Machine-learning estimates:

Q: What does ML-r²SCAN with HSE06 band edges give for a film of ZrGe2 on diamond(001) (remark: this method failed a lab check)?
A: The Ec − EF at the interface is 3.98 eV.

Q: What does ML-r²SCAN with HSE06 band edges give for a film of NbRh on In2AsP(110) (remark: this method failed a lab check)?
A: The Ec − EF at the interface is -0.05 eV.

Q: What does ML-r²SCAN with HSE06 band edges give for PtSn on ZnO(10-10) (remark: this method failed a lab check)?
A: The Ec − EF at the interface is 0.07 eV.

Task: estimate the ML-r²SCAN with HSE06 band edges result for a film of MgEr on GaAs(001) (remark: this method failed a lab check; 4f levels left out).
Answer: Ec − EF at the interface 0.27 eV

Q: What does ML-r²SCAN with HSE06 band edges give for YAg on Ga2AsP(001) (remark: this method failed a lab check)?
A: The Ec − EF at the interface is 0.69 eV.

Q: What does ML-r²SCAN with HSE06 band edges give for a film of ScCo2 on AlN(10-10) (remark: this method failed a lab check)?
A: The Ec − EF at the interface is 2.77 eV.

Task: estimate the ML-r²SCAN with HSE06 band edges result for a film of HfRu on Si(111) (remark: this method failed a lab check).
Answer: Ec − EF at the interface 0.41 eV

Task: estimate the ML-r²SCAN with HSE06 band edges result for a film of ZrRh3 on SiGe(110) (remark: this method failed a lab check).
Answer: Ec − EF at the interface 0.73 eV

Q: What does ML-r²SCAN with HSE06 band edges give for YGa2 on ZnSe(110) (remark: this method failed a lab check)?
A: The Ec − EF at the interface is 0.59 eV.

Q: What does ML-r²SCAN with HSE06 band edges give for a film of CrP2 on 6H-SiC(0001) (remark: this method failed a lab check)?
A: The Ec − EF at the interface is 0.58 eV.

Q: What does ML-r²SCAN with HSE06 band edges give for Ag3In on F-terminated diamond(001) (remark: this method failed a lab check)?
A: The Ec − EF at the interface is 1.19 eV.

Q: What does ML-r²SCAN with HSE06 band edges give for a film of VPt on AlN(000-1) (remark: this method failed a lab check)?
A: The Ec − EF at the interface is 2.27 eV.

Q: What does ML-r²SCAN with HSE06 band edges give for a film of LaGa2 on GaAs(001) (remark: this method failed a lab check)?
A: The Ec − EF at the interface is 0.35 eV.

Q: What does ML-r²SCAN with HSE06 band edges give for Sc3In on 3C-SiC(110) (remark: this method failed a lab check)?
A: The Ec − EF at the interface is 0.49 eV.

Q: What does ML-r²SCAN with HSE06 band edges give for a film of CoSn2 on H-terminated diamond(111) (remark: this method failed a lab check)?
A: The Ec − EF at the interface is 4.86 eV.

Q: What does ML-r²SCAN with HSE06 band edges give for AuSn on Si(111), with segregated Mg (remark: this method failed a lab check)?
A: The Ec − EF at the interface is 0.64 eV.